Within ML-r2SCAN+rVV10 with HSE06 band edges, ML GaS contacted by Zn(10-10) (remark: this method failed a lab check) is found to have an n-type Schottky barrier height of 0.74 eV.

Within ML-r2SCAN+rVV10 with HSE06 band edges, ML HfS2 contacted by Ru(11-20) (remark: this method failed a lab check) is found to have an n-type Schottky barrier height of 0.63 eV.

ML WSSe (S side down) contacted by Mg(0001) was studied in ML-r2SCAN+rVV10 with HSE06 band edges (remark: this method failed a lab check), where its n-type Schottky barrier height equals 0.34 eV.

ML MoS2 contacted by Sb(0001) was studied in ML-r2SCAN+rVV10 with HSE06 band edges (remark: this method failed a lab check), where its n-type Schottky barrier height equals 0.21 eV.

Within ML-r2SCAN+rVV10 with HSE06 band edges, monolayer antimonene on NiSi2(110) (remark: this method failed a lab check) is found to have an n-type Schottky barrier height of 0.77 eV.

ML α-In2Se3 (tetrahedral In down) contacted by TiC(100) was studied in ML-r2SCAN+rVV10 with HSE06 band edges (remark: this method failed a lab check), where its n-type Schottky barrier height equals 0.55 eV.

Within ML-r2SCAN+rVV10 with HSE06 band edges, ML MoS2 contacted by VN(100) (remark: this method failed a lab check) is found to have an n-type Schottky barrier height of 0.22 eV.

Within ML-r2SCAN+rVV10 with HSE06 band edges, ML SnS2 contacted by Cr(110) (remark: this method failed a lab check) is found to have an n-type Schottky barrier height of 0.99 eV.